Predictions of a model fitted to DFT

We ran ML-r2SCAN+rVV10 shifted to the HSE06 gap on RbFe4HC13O13 [Cc] and found that its direct absorption edge (α = 1 μm⁻¹) is 2.82 eV.
When Fm-3m Al(100) on Pm-3m Ni3Si(100) is calculated with ML-r2SCAN+rVV10, the minimum distance across the interface d_min is 2.32 Å.